These calculated values have been blurred a little, so none is exact.

The approximate HSE06 (VASP, unrelaxed, k points: 2) functional places the shift of the electron barrier for P-doped a-Ti0.50Si0.50/Si contact sample 26 (dopant on Si site 2, layer 2, coordination: 1 Ti + 4 Si) at 0.0 eV.
With the approximate r2SCAN functional, the migration barrier (in all three dimensions) for v_Y-mediated B_Y diffusion in yttria (Ia-3, #206, bixbyite, q=-3) works out to 2.2 eV.
The value we adopt for the approximate r2SCAN+rVV10 with HSE06 band edges conduction offset (film less substrate) of trigonal BaMg2P2(10-11)/cubic zinc telluride (100) is about -0.5 eV.
The metastable transition level below conduction band (-2/-3) for La on Zr's site next to Sr on Hf's site in HfZrO4 (Pc, an ordered alloy), according to approximate HSE06, is 5.10 eV.
For substitutional Ge on the Al or Ga site at the Al0.25Ga0.75As/GaAs(001) heterointerface (incorporated dose: 0.78x10^14 at/cm2), the segregation energy (from the interior of GaAs) expected from approximate r2SCAN is -0.02 eV.
Modelling a vacancy–C defect pair (v_N–C_B) in boron nitride (F-43m, #216) (remark: C_B–v_N can rearrange into a lower defect; v_N can rearrange into a lower defect) with approximate HSE06, one finds that the binding energy (positive if they attract) (between neutral defects) is 3.8 eV.
Note on the fluorite-structured barium fluoride (111)–titanium nitride (001) interface (remark: this method failed a lab check: a work of adhesion's change between two substrates): work of separation with approximate r2SCAN+rVV10 is about 0.36 J/m².
[approximate r2SCAN] The vacancy formation energy for Mo migration by the vacancy mechanism in Ag (Fm-3m, fcc, on Ag's site, paired with a vacancy of Ag) is 1.4 eV.
Approximate HSE06+SOC | In for Si in plane 4 (site 1, with 4 Si as neighbours) at a contact of amorphous Mo0.33Si0.67 on Si, sample 2 | shift of the electron barrier | 0.45 eV
The approximate r2SCAN value of the top of the highest hop in which the guest moves for v_Ni-mediated Au_Ni diffusion in nickel disilicide (Fm-3m, #225, fluorite-type) (remark: In r2SCAN the search met a form with two or more host atoms on other elements' sites, 3.1 eV under the path's top) is about 1.0 eV.
Result for a vacancy–Cl defect pair (v_Al–Cl_O) in α-aluminum oxide (R-3c, #167) (remark: Cl_O–v_Al(+3) can rearrange into a lower defect; Cl_O–v_Al(+2) can rearrange into a lower defect; Cl_O–v_Al can rearrange into a lower defect), approximate PBE0 level, transition level above valence band (+3/+2): 1.16 eV.
For the segregation energy per defect for a Σ27(552) grain boundary in W (structure 2) with F substituted at the loose site and H at the tight site, the approximate r2SCAN (Ansatz, on a learned potential's structure, mesh ang: 32) value is -1.04 eV.
Question: For W_i migration in zirconium silicate (I41/amd, #141, zircon-type, q=+2, unpaired electrons: 2) (remark: If the spin changes on the way, to 0 unpaired electrons, the barrier in r2SCAN could be as low as 0.99 eV; If the spin changes on the way, to 0 unpaired electrons, the barrier in HSE06 could be as low as 1.05 eV), what is the migration barrier (along [0 0 1]) in approximate r2SCAN? Answer: 1.37 eV.
With exchange and correlation described by approximate r2SCAN, the top of the highest hop in which the guest moves for v_O-mediated S_O diffusion in aluminum oxide (C2/m, #12, θ-phase, q=0) (remark: At the highest saddle the closed shell isn't the lowest electronic state) is about 4.03 eV.
The binding energy (positive if they attract) (C_O(+6) + Mg_Hf(-2) → C_O–Mg_Hf(+4)) for a Mg–C defect pair (Mg_Hf–C_O) in ordered Hf0.5Zr0.5O2 (Pc, #7, ordered alloy structure) (remark: the host may rearrange around C_O–Mg_Hf(+4); C_O–Mg_Hf(+4) may not be converged; the host may rearrange around C_O(+6); C_O(+6) may not be converged), according to approximate PBE0, is 3.8 eV.
System: the In0.75Al0.25Sb/In0.875Ga0.125P0.375Sb0.625 heterojunction, strained to In0.75Al0.25Sb (001) (remark: a layer has next to no gap); functional: approximate HSE06+SOC; hole barrier from the first layer into the second: -0.08 eV.
